Learned estimates of DFT results for known or invented materials.

* monoclinic Ca6Sb6As2N2O23 in Cc: ML-DFT-r2SCAN valence-band hole effective mass 11.7 m_0
* Rh(111) deposited on Mo-terminated SrMoO3(001): ML-r2SCAN+rVV10 (remark: this method failed a lab check) work of separation 2.69 J/m2
* trigonal AgYO2 in P-3m1: ML-r2SCAN+rVV10 (remark: without LO-TO splitting) highest phonon wavenumber at q = 0 (without LO–TO splitting) 600 cm^-1
* Ti4CAs2 in Pbam: ML-DFT-r2SCAN estimated band-gap energy 0.00 eV
* GaAs0.4375P0.5625/In0.125Al0.875As0.125P0.875 on Al0.5625Ga0.4375P(001): ML-HSE06 + SOC (remark: this method failed a lab check) valence band offset Ev(GaAs0.4375P0.5625) − Ev(In0.125Al0.875As0.125P0.875) 0.67 eV
* Hf2AlB2 in Pnnm, (221) surface: ML-BEEF-vdW, on RPBE's structures BEEF-vdW-computed energy of adsorption for CO -1.99 eV
* (010) orthorhombic WAlRu surface in Cmcm: ML-DFT-r2SCAN E_vac − EF 4.62 eV
* amorphous BP (atomic ratio B:P = 21:79, 2.901 g/cc): ML-r2SCAN+rVV10 (remark: a learned potential made the glass) formation energy relative to the pure elements 0.21 eV atom⁻¹
* (010) orthorhombic Li2FeO2 surface in Ibam: ML-DFT-r2SCAN ionization energy 2.43 eV
* amorphous Ge21Sb9Se70: ML-r2SCAN+D3 (remark: a learned potential made the glass) estimated Eg (without band tails) 1.70 eV
* film of Sr3P2O8(01-12) [R-3m] on Nb(110) [Im-3m]: ML-r2SCAN+rVV10 (remark: this method failed a lab check) work of separation 1.29 J/m2
* rhombohedral Li3Ni3Zn in R3m: ML-r2SCAN+rVV10 estimated band-gap energy 0.00 eV